ML-r2SCAN+rVV10 gives Zn2HgMgTe4 [I-4, No. 82] a hole effective mass of 0.59 m₀. ML-r2SCAN+rVV10 gives B6H6N2O2S [P21/c] a hole effective mass of 4.9 m₀.